Estimated by a model fitted to DFT

* Sr-terminated SrVO₃(001)/Ca(111) interface: surrogate r²SCAN+rVV10 (remark: this method has passed no lab check, and failed one on pairs that react) work of separation 0.77 J/m²
* Pbcn V2C(010) on I4/mcm Mo5Si3(110): surrogate r²SCAN+rVV10 work of separation 4.99 J/m²
* Pnma PdGe(111) on R-3m Y2C(0001): surrogate r²SCAN+rVV10 work of separation 2.97 J/m²
* cubic VH₂(111)/fcc Cu(110) interface: surrogate r²SCAN+rVV10 work of separation 2.35 J/m²
* hexagonal NbN(10-10)/orthorhombic MoP₂(010) interface: surrogate r²SCAN+rVV10 work of separation 0.88 J/m²
* tetragonal WSi₂(110)/trigonal AgScSe₂(10-12) interface: surrogate r²SCAN+rVV10 (remark: this method failed a lab check: work of separation) work of separation 1.55 J/m²
* cubic NbO(100)/hexagonal YB₂(11-20) interface: surrogate r²SCAN+rVV10 work of separation 3.07 J/m²
* cubic Laves phase ScNi₂(100)/1T-PtTe₂(0001) interface: surrogate r²SCAN+rVV10 work of separation 2.21 J/m²
* rhombohedral SnSb₂Te₄(0001)/tetragonal Cu₂ZnGeS₄(001) interface: surrogate r²SCAN+rVV10 work of separation 0.44 J/m²
* hexagonal WB₂(0001)/orthorhombic ScGe₂(010) interface: surrogate r²SCAN+rVV10 work of separation 4.7 J/m²
* rhombohedral NaNO₃(10-14)/rhombohedral InF₃(10-14) interface: surrogate r²SCAN+rVV10 work of separation 1.03 J/m²
* P63mc CdS(11-20) on P61 In2Se3(10-10): surrogate r²SCAN+rVV10 work of separation 0.94 J/m²